Properties predicted by machine learning for possibly hypothetical materials (not simulated directly)

- orthorhombic Sn3Pr4P6S4O20 (C222, No. 21), Sn-on-P antisite (SnP): ML-r²SCAN with HSE06 band edges (remark: further charges may be stable; 4f levels left out) transition level ε(−/0) measured from the VBM 0.9 eV
- MgCdTe2 (I-4), Li on Mg's site: ML-r²SCAN+rVV10 with HSE06 band edges (remark: further charges may be stable) transition level ε(−/0) measured from the VBM 0.3 eV
- hexagonal CuY3GeSe7 (P63, No. 173), Au on the Se site (AuSe): ML-DD-RSH-CAM (remark: further charges may be stable) transition level ε(−/0) measured from the VBM 1.5 eV
- tetragonal MnCuCl4 (P-42c, No. 112), Cl vacancy defect (VCl): ML-r²SCAN with HSE06 band edges (remark: further charges may be stable) transition level ε(−/0) measured from the VBM 1.9 eV
- orthorhombic RbOH (Cmc21, No. 36), Sb on the H site (SbH): ML-r²SCAN with HSE06 band edges (remark: further charges may be stable) transition level ε(−/0) measured from the VBM 4.4 eV
- cubic Cd8Te7Se (F-43m, No. 216), N on the Te site (NTe): ML-HSE06 (remark: further charges may be stable) transition level ε(−/0) measured from the VBM 0.1 eV
- SrSi7P10 (P1), Li on Sr's site: ML-r²SCAN with HSE06 band edges (remark: further charges may be stable) transition level ε(−/0) measured from the VBM 0.5 eV
- ZnAsPPbO7 (Cmcm), Zn vacancy: ML-HSE06 (remark: further charges may be stable) transition level ε(−/0) measured from the VBM 0.9 eV
- LiAlSeS (Cc), Se vacancy: ML-HSE06 (remark: further charges may be stable) transition level ε(−/0) measured from the VBM 3.7 eV
- Zn4Te3S (P-43m), S vacancy: ML-DD-RSH-CAM (remark: further charges may be stable) transition level ε(−/0) measured from the VBM 1.9 eV
- Ni2Zr4O9F2 (P21/m), N on O's site: ML-DD-RSH-CAM (remark: further charges may be stable) transition level ε(−/0) measured from the VBM 2.6 eV
- orthorhombic BeSiSbP (I212121, No. 24), Be vacancy defect (VBe): ML-r²SCAN with HSE06 band edges (remark: further charges may be stable) transition level ε(−/0) measured from the VBM 0.2 eV
- trigonal Ga20CdP20S (P3, No. 143), O on the Cd site (OCd): ML-r²SCAN with HSE06 band edges (remark: further charges may be stable) transition level ε(−/0) measured from the VBM 1.0 eV
- HfO2 (P21/c), Ce on Hf's site: ML-HSE06 (remark: further charges may be stable) transition level ε(−/0) measured from the VBM 3.5 eV
- monoclinic AgGeNbO5 (C2/c, No. 15), O vacancy defect (VO): ML-r²SCAN with HSE06 band edges (remark: further charges may be stable) transition level ε(−/0) measured from the VBM 2.6 eV
- tetragonal AlInP2 (P-4m2, No. 115), Sc on the Al site (ScAl): ML-r²SCAN with HSE06 band edges (remark: further charges may be stable) transition level ε(−/0) measured from the VBM 2.4 eV